The numbers that follow are not calculations or measurements: all are machine-learned estimates of what the specified method would give. Some random noise has been added.

Method: ML-predicted HSE; property: E_bind for neutral defects (positive if bound); structure: Nb on Si's site next to interstitial F in diamond cubic Si (Fd-3m); value: about 2.0 eV.
In the case of the In_Si substitutional defect at the interface of ZrSi2 on Si(110) (remark: an idealized interface), the interface segregation energy (lowest-energy interface site minus semiconductor bulk site) from ML-predicted r²SCAN is -1.5 eV.
System: substitutional N placed at the Mo3Si-on-Si(111) interface (remark: an idealized interface); functional: ML-predicted r²SCAN; segregation energy (minimum dopant energy over interface sites minus its energy within the semiconductor): -2.1 eV.
The entry for substitutional S where Ir meets Si(110) (remark: an idealized interface) records the ML-predicted r²SCAN segregation energy (best interface site versus semiconductor bulk, negative values favour pile-up) as -1.8 eV.
Turning to one Na atom in an interstitial position trapped by a monovacancy with three Si substituted in its first shell in germanium (Ge), the ML-predicted HSE attachment energy (one extra neutral interstitial joining a neutral cluster, positive if bound) amounts to about 1.3 eV.
Next is a film of Ba(110) on Ni2Si(210) with Cl at a dose of 5.6e14 cm^-2 at the interface (remark: not checked against measurements), where ML-predicted r²SCAN puts the work of separation after relaxation at 1.88 J/m2.
Using ML-predicted r²SCAN, we find that the interface segregation energy for substitutional Be at the Si(001) face beneath a layer of Na (bcc) (remark: an idealized interface) is about -1.42 eV.
The ML-predicted r²SCAN value of the dopant segregation energy (best interface site relative to the semiconductor interior, negative if the interface is preferred) for the B interstitial at the plane of contact between Li (bcc) and Ge(001) (remark: an idealized interface) is about -3.3 eV.
When an interface between SnO2 and Si(001) containing C at an interstitial site (remark: an idealized interface; a learned potential made the glass) is treated with ML-predicted r²SCAN, the segregation energy per dopant atom is -1.4 eV.
For a system consisting of a monovacancy with two Al substituted in its first shell in diamond-cubic Ge (Fd-3m) (remark: all defects neutral), the ML-predicted HSE cumulative binding energy is 1.3 eV.
